Surrogate-model predictions

- C15 YPt2 (110)/hexagonal Ti2AlC (0001): ML-predicted r2SCAN+rVV10 ideal work of separation 4.34 J m-2
- In (101) on Ti-terminated aluminium diboride-structured TiB2 (0001): ML-predicted r2SCAN+rVV10 (remark: this method has passed no lab check, and failed one on pairs that react) ideal work of separation 3.38 J m-2
- hexagonal Ru2B3 (10-12)/rock-salt LiH (100): ML-predicted r2SCAN+rVV10 (remark: this method failed a lab check: work of separation) ideal work of separation 1.83 J m-2
- orthorhombic YSi (111)/rhombohedral Ni3C (10-14): ML-predicted r2SCAN+rVV10 ideal work of separation 3.68 J m-2
- orthorhombic YGe3 (021)/β′-TaRu (111): ML-predicted r2SCAN+rVV10 ideal work of separation 3.61 J m-2
- Pmmm KAuO2(001) on P21/c Ca3WO6(010): ML-predicted r2SCAN+rVV10 ideal work of separation 0.33 J m-2
- orthorhombic IrSi (011)/tetragonal SrO2 (001): ML-predicted r2SCAN+rVV10 (remark: this method failed a lab check: work of separation) ideal work of separation 2.54 J m-2
- orthorhombic Zn2SnO4 (010) [spinel (110)]/cubic InAs (110): ML-predicted r2SCAN+rVV10 ideal work of separation 1.54 J m-2
- α2-Ti3Al (0001)/B2 HoRh (111): ML-predicted r2SCAN+rVV10 ideal work of separation 3.68 J m-2
- B2 YAg (110)/tetragonal MoO2 (100): ML-predicted r2SCAN+rVV10 ideal work of separation 2.77 J m-2
- Ag(001) on Cu2O(111) (cuprite structure): ML-predicted r2SCAN+rVV10 (remark: this method failed a lab check: a work of adhesion's change between two substrates) ideal work of separation 1.68 J m-2
- stannite Cu2CdGeTe4 (001)/cubic ScN (100): ML-predicted r2SCAN+rVV10 ideal work of separation 0.92 J m-2
- Ccce AuSn4(010) on Fm-3m PmPo(100): ML-predicted r2SCAN+rVV10 ideal work of separation 1.14 J m-2
- cubic V3Si (111)/CrB-type TaB (010): ML-predicted r2SCAN+rVV10 ideal work of separation 5.8 J m-2
- orthorhombic V3B4 (001)/rhombohedral RbDyS2 (0001): ML-predicted r2SCAN+rVV10 (remark: this method failed a lab check: work of separation) ideal work of separation 0.38 J m-2
- Heusler Co2MnSn (111)/orthorhombic Ag2BaSnSe4 (010): ML-predicted r2SCAN+rVV10 (remark: this method failed a lab check: work of separation) ideal work of separation 2.11 J m-2
- V (110) on Sr-terminated orthorhombic perovskite-structured SrHfO3 (101): ML-predicted r2SCAN+rVV10 (remark: this method failed a lab check: a work of adhesion's change between two substrates) ideal work of separation 1.73 J m-2
- β-W (111)/cubic LuMg (100): ML-predicted r2SCAN+rVV10 ideal work of separation 4.25 J m-2
- fcc Pt (110)/monoclinic Cu2SiSe3 (010): ML-predicted r2SCAN+rVV10 (remark: this method failed a lab check: work of separation) ideal work of separation 2.39 J m-2
- hexagonal Ti2InN (10-10)/tetragonal TiAl (001): ML-predicted r2SCAN+rVV10 ideal work of separation 2.65 J m-2
- I4/mmm SrGa4(112) on I4/mmm SnF4(001): ML-predicted r2SCAN+rVV10 (remark: this method failed a lab check: work of separation) ideal work of separation 1.06 J m-2
- cubic ErSb (100)/rhombohedral CrCl3 (0001): ML-predicted r2SCAN+rVV10 (remark: this method failed a lab check: work of separation) ideal work of separation 0.47 J m-2
- Tl (0001) on rutile-structured IrO2 (100): ML-predicted r2SCAN+rVV10 (remark: this method has passed no lab check, and failed one on pairs that react) ideal work of separation 1.61 J m-2
- tetragonal TiAl (001)/hexagonal Mo2GaC (10-10): ML-predicted r2SCAN+rVV10 ideal work of separation 3.82 J m-2
- fcc Al (100)/orthorhombic ZrGe2 (010): ML-predicted r2SCAN+rVV10 ideal work of separation 2.54 J m-2
- Ir (111) on TaN-terminated TaN (11−21) (ε-TaN type): ML-predicted r2SCAN+rVV10 (remark: this method has passed no lab check, and failed one on pairs that react) ideal work of separation 3.79 J m-2
- P6/mmm LaCu2(10-11) on P-3m1 SrZn2As2(0001): ML-predicted r2SCAN+rVV10 (remark: this method failed a lab check: work of separation) ideal work of separation 1.72 J m-2
- cubic YIr2 (110)/tetragonal Ti3Ge (110): ML-predicted r2SCAN+rVV10 ideal work of separation 4.3 J m-2
- P63mc GaN(11-20) on I41/a SrZnF4(001): ML-predicted r2SCAN+rVV10 ideal work of separation 1.83 J m-2
- P-6m2 MoC(11-20) on Pmmn CuTe(001): ML-predicted r2SCAN+rVV10 ideal work of separation 1.26 J m-2
- hexagonal CrSb (10-10)/hexagonal Nb4AlC3 (0001): ML-predicted r2SCAN+rVV10 ideal work of separation 3 J m-2
- hexagonal CaAgP (10-10)/tetragonal AuI (001): ML-predicted r2SCAN+rVV10 ideal work of separation 0.55 J m-2